# Neural-network predictions (not simulated directly)

[ML-r2SCAN+rVV10 with HSE06 band edges] monolayer WSi2N4 in contact with CuZn(110) (remark: this method failed a lab check): barrier height ΦBn = 1.49 eV
[ML-r2SCAN with HSE06 band edges] FeSi4As4 [P1], Sc_As defect (remark: further charges may be stable): (0/+) defect level above the top of the valence band = 0.72 eV
[ML-r²SCAN] a-SiO2/(Ag,Ra)Ox/a-HfO2 (Ag:Ra = 75:25 in the interlayer) (remark: a learned potential made the glass; this method failed a lab check; the HfO2 is largely crystalline): ΔVth = -1.114 V
[ML-r²SCAN] ScMn6Ge6(11-20) [P6/mmm]: electron work function = 4.05 eV
[ML-r²SCAN] AlNa3P4O12·4H2O [Imm2] (remark: without LO-TO splitting): highest phonon wavenumber at q = 0 (without LO–TO splitting) = 3712 cm-1
[ML-r²SCAN] KBa2AlSe4(201) [C2221]: ionization potential (IP) = 4.48 eV
[an ML model of the study of a defect (r2SCAN, against HSE06's band edges)] YAl7N8 [Cm], C_N defect (remark: further charges may be stable): formation energy of the defect with the Fermi level at mid-gap, under growth conditions that favour it = 1.18 eV
[ML-r2SCAN+rVV10] Na2AuAs [Cmcm], temperature: 300: mean κ_lat at 300 K with no phonon–isotope scattering (r2SCAN phonon BTE) = 1.32 W/m·K
[ML-r2SCAN+rVV10] amorphous Zr44La32Hf24 oxynitride with 11% N (remark: a learned potential made the glass): E_form = -3.49 eV/atom
[ML-r²SCAN] Nd2GeS2O3(110) [I-42d]: surface energy per unit area = 0.88 J/m²
[ML-r²SCAN] glassy Si0.88Sc0.12O1.34N0.4 (remark: a learned potential made the glass): E_form = -2.49 eV/atom
[ML-r2SCAN with HSE06 band edges] FeB4/AlN(0001) (remark: this method failed a lab check): barrier height ΦBn = 2.44 eV